Rough figures, taken from calculations and perturbed at random

crystal  space group  case  theory  remark  result
anatase TiO2  I4_1/amd, #141  niobium–yttrium complex (NbTi–YTi)  approximate HSE06  the host may rearrange around Nb_Ti–Y_Ti(+2); the host may rearrange around Y_Ti(+1)  pair binding energy (Fermi level at the host's own trapped hole's level, > 0 is attractive) -0.15 eV
molybdenite (MoS2)  P6_3/mmc, #194  chlorine–rhenium complex (ClS–ReMo)  approximate HSE06  the donor level of Re_Mo is probably too deep  pair binding energy (Cl_S^{+1} + Re_Mo^{+1} → (Cl_S-Re_Mo)^{+2}, > 0 is attractive) -0.69 eV
monoclinic ZrO2  -  scandium–hydrogen complex (Sc_Zr–H_i)  approximate HSE06  -  pair binding energy (neutral pair from neutral constituents, > 0 is attractive) 5.17 eV
HfO2  Pca21  C on O's site next to interstitial H  approximate HSE06  -  pair binding energy (C_O^{+2} + H_i^{+1} → (C_O-H_i)^{+3}, > 0 is attractive) 1.33 eV
4H-SiC  -  magnesium–phosphorus complex (MgSi–PSi)  approximate HSE06  -  pair binding energy (neutral pair from neutral constituents, > 0 is attractive) 3.1 eV
zinc-blende SiGe  F-43m, #216  arsenic–boron complex (AsSi–BSi), an ordered alloy  approximate HSE06  As_Si–B_Si(0) can rearrange into a lower defect; B_Si(-1) can rearrange into a lower defect  pair binding energy (neutral pair from neutral constituents, > 0 is attractive) 1.49 eV
HfZrO4  Pc, #7  aluminum–carbon complex (AlHf–CO), an ordered alloy  approximate HSE06  -  pair binding energy (Al_Hf^{-1} + C_O^{+1} → (Al_Hf-C_O)^{0}, > 0 is attractive) 1.14 eV
zinc-blende InP  -  cadmium–nitrogen complex (CdIn–NP)  approximate HSE06  -  pair binding energy (Fermi energy at the conduction band edge, > 0 is attractive) 0.28 eV